{"compound": "crystalline PbZrN2 electrode on a-HfSiO4", "method": "ML-DFT (r2SCAN)", "remark": "a learned potential made the glass; this method failed a lab check", "EWF [eV]": 4.28}
{"compound": "TiV electrode on a-SiO2", "method": "ML-DFT (r2SCAN)", "remark": "a learned potential made the glass; this method failed a lab check", "EWF [eV]": 3.77}